Compound, Symmetry, System, Functional, Remark, Result
Hf3Zr3Si2C2N2, P4mm, -, ML-r²SCAN, -, phonon-limited resistivity at 300 K 30.8 μΩ cm
orthorhombic SrHfO3(010) deposited on monoclinic La2Si2O7(001), -, -, ML-r2SCAN+rVV10 with HSE06 band edges, -, valence offset (film less substrate) 0.51 eV
amorphous Sc46Si36Al18 oxide, -, -, ML-r²SCAN, a learned potential made the glass, predicted gap with tail states 4.25 eV
ordered Rb0.75Na0.25H, "R3m, #160", native sodium interstitial, ML-HSE06, further charges may be stable, transition level above valence band (+1/0) 3.86 eV
MoSi2N4 monolayer/VS2 interface, -, -, ML-r2SCAN+rVV10 with HSE06 band edges, this method failed a lab check, electron barrier 1.86 eV
Ga(010) bonded to baddeleyite-structured HfO2(001), -, -, ML-r2SCAN+rVV10 with HSE06 band edges, -, electron barrier 1.52 eV
"glassy Si-Ta-Ti-O-N (cation ratio Si:Ta:Ti = 55:37:8, N/(N+O) = 0.22)", -, -, an ML model of a learned potential, -, density 4.44 g/cm³
Y4ISe3, "P321, #150", -, ML-r2SCAN+rVV10, -, shear modulus 30.7 GPa
CsSrZnCl5, "C2/c, #15", -, ML-HSE06, -, predicted band gap 6.09 eV
Ti6CS2, "C2/m, #12", (20-1) slab, ML-r²SCAN, -, work function 4.06 eV
Hg3Au3Sn, P63/m, (0001) surface, ML-r²SCAN, -, work function 4.38 eV
Sc6Mg23P, "Fm-3m, #225", "neutral magnesium vacancy, Mg-rich limit", ML-r²SCAN, -, formation energy 0.89 eV
"glassy Sn–Sb–Se (4 at.% Sn, 16 at.% Sb and 80 at.% Se)", -, -, ML-r2SCAN+rVV10, a learned potential made the glass, density 4.76 g/cm³
NaSr8Ta3O15, P3, -, ML-DD-r2SCANH with spin-orbit coupling, -, predicted band gap 1.88 eV
Bi3FeMo2S12, "C2/c, #15", -, ML-r2SCAN+U and HSE06, -, static dielectric constant 27.2
Zn6SiTe4O8, "P21/c, #14", -, ML-HSE06, -, predicted band gap 1.31 eV
Tl3BiSc2Se6, "C2/m, #12", -, ML-r²SCAN, -, hole mass 0.297 m_e
amorphous Pr0.7Al0.3O1.5 on 3C-SiC, -, -, ML-r2SCAN with hybrid band edges, a learned potential made the glass; this method failed a lab check; 4f levels left out, electron barrier 2.93 eV
La2Pt3ScGa4, "P-4m2, #115", -, ML-r²SCAN, -, bulk modulus 110 GPa
VW2Pt, "P4/nmm, #129", (001) slab, ML-r²SCAN, -, work function 4.96 eV
R-3m Bi2Te3(0001) on Fm-3m TiN(100), -, -, ML-r2SCAN+rVV10, this method failed a lab check, work of separation 0.63 J/m²
Be3Zn3MoWN8, "P1, #1", "(110) slab, from the bulk band edges", ML-r²SCAN, -, ionization energy 5.75 eV
"glassy Ga–Ge–Si–Se (3 at.% Ga, 11 at.% Ge, 11 at.% Si and 75 at.% Se)", -, -, ML-r2SCAN+D3, a learned potential made the glass, formation energy -0.21 eV/atom
SrSi2O5, "Pnma, #62", -, ML-r2SCAN+rVV10, -, mean electron effective mass 0.47 m_e